# Machine-learning estimates for known or invented materials (not simulated directly)

We ran ML-DFT-r2SCAN on Sr6Ta5Cl3F46 (space group C2) and found that its electron effective mass is 29 electron masses. When La3Pa2N5S2 (space group I4/mmm) is calculated with ML-DFT-r2SCAN, the electron effective mass is 0.7 electron masses. We ran ML-r²SCAN+U on Mn5O12Cl3 (space group P1) and found that its electron effective mass is 5 electron masses. We ran ML-r²SCAN+rVV10 on HgBeSe2 (space group P4_12_12) and found that its electron effective mass is 0.20 electron masses. When Mg2TiSN2 (space group Cmc21) is calculated with ML-DFT-r2SCAN, the electron effective mass is 1.6 electron masses. When C10H10CoF6O5 (space group P-1) is calculated with ML-r²SCAN+rVV10, the electron effective mass is 13 electron masses. When Gd6IrF10 (space group P-1) is calculated with ML-r²SCAN+rVV10, the electron effective mass is 9 electron masses. We ran ML-r²SCAN+rVV10 on CaZnIn2Te6 (space group I-4) and found that its electron effective mass is 0.6 electron masses. We ran ML-r²SCAN+U on Sr2MgGe2O7 (space group P-1) and found that its electron effective mass is 0.4 electron masses. When CuSnSbSe3 (space group P2_1/m) is calculated with ML-r²SCAN+rVV10, the electron effective mass is 0.3 electron masses. We ran ML-r²SCAN+U on Y3Bi5O12 (space group P2_12_12_1) and found that its electron effective mass is 1.8 electron masses. We ran ML-r²SCAN+U on MgZr3Mn3Cu2O12 (space group P3m1) and found that its electron effective mass is 2.3 electron masses. We ran ML-r²SCAN+rVV10 on CrSbTe3 (space group Pnma) and found that its electron effective mass is 0.7 electron masses. We ran ML-HSE06 with spin-orbit coupling where it matters on BaGa2O4 (space group Pnma) (carriers: electrons) and found that its electron effective mass is 0.3 electron masses. When BiInO3 (space group Pna2_1) is calculated with ML-DFT-r2SCAN, the electron effective mass is 1.4 electron masses. When Tb(OH)3 (space group P6_3/m) is calculated with ML-DFT-r2SCAN, the electron effective mass is 0.6 electron masses.